Rough figures, taken from calculations and perturbed at random.

The table lists the approximate r²SCAN work of adhesion Wad for rigid separation for crystalline AuNb/amorphous zirconia (remark: a learned potential made the glass) as about 3.2 J/m^2.
At the approximate r2SCAN+rVV10 level, the work of adhesion W_adh for rigid separation for the tungsten disulfide monolayer/lead(100) interface is about 0.7 J/m^2.
The short answer is that the approximate r²SCAN work of adhesion Wad for rigid separation for crystalline Ni3Mo/amorphous hafnium oxide, interfacial oxygen 2 nm⁻² (remark: a learned potential made the glass) is 2.9 J/m^2.
What does approximate r²SCAN give for the work of adhesion Wad for rigid separation of Al3Pd/amorphous hafnium oxide (remark: a learned potential made the glass)? 1.96 J/m^2.
As for the tin monosulfide monolayer/Ti2CCl2 interface, the work of adhesion W_adh for rigid separation with approximate r2SCAN+rVV10 comes out at 0.18 J/m^2.
With approximate r²SCAN, the work of adhesion Wad for rigid separation for W3Sr/amorphous alumina (remark: a learned potential made the glass) is about 2.22 J/m^2.
The value we adopt for the approximate r²SCAN work of adhesion Wad for rigid separation of crystalline tungsten/amorphous zirconia, interfacial oxygen 7 nm⁻² (remark: a learned potential made the glass) is about 3.6 J/m^2.
We report the approximate r²SCAN work of adhesion Wad for rigid separation for BiCa/amorphous zirconia (remark: a learned potential made the glass) as 2.42 J/m^2.
With the approximate r2SCAN+rVV10 functional, the work of adhesion W_adh for rigid separation for monolayer SnO on Sb(01-12) works out to about 0.91 J/m^2.
The value we adopt for the approximate r²SCAN work of adhesion Wad for rigid separation of crystalline ScTa/amorphous zirconia, interfacial oxygen 4.5 nm⁻² (remark: a learned potential made the glass) is about 4.5 J/m^2.
Within approximate r²SCAN, the work of adhesion Wad for rigid separation for largely disordered Ti3Sc on amorphous HfO2 with 2 O/nm² between them (remark: a learned potential made the glass) comes to 4.4 J/m^2.
The entry for monolayer WSe2 on Nb(110) records the approximate r2SCAN+rVV10 work of adhesion W_adh for rigid separation as about 1.13 J/m^2.
Note on Ni3Mo/amorphous silica (remark: a learned potential made the glass): work of adhesion Wad for rigid separation with approximate r²SCAN is about 1.19 J/m^2.
With approximate r2SCAN+rVV10, the work of adhesion W_adh for rigid separation for monolayer TiS3 on Ni(110) (remark: the sheet didn't stay whole) is 2.48 J/m^2.
The work of adhesion Wad for rigid separation that approximate r²SCAN assigns to PdTa/amorphous hafnium oxide (remark: a learned potential made the glass) is 2.21 J/m^2.
For reference, the approximate r²SCAN work of adhesion Wad for rigid separation for crystalline NbTiC2/amorphous hafnium oxide (remark: a learned potential made the glass) is 1.0 J/m^2.
Approximate r²SCAN puts the work of adhesion Wad for rigid separation for Pt3Ta on amorphous HfSiO4 (remark: a learned potential made the glass) at about 1.34 J/m^2.
For crystalline Ta3MoC4/amorphous hafnium oxide (remark: a learned potential made the glass), the work of adhesion Wad for rigid separation at the approximate r²SCAN level of theory is about 2.06 J/m^2.
